Estimates for ideal, clean interfaces

estimated r2SCAN+rVV10 run on Im-3m W(110) on Ccce AuSn4(001) finished: W_sep = 2.78 J m-2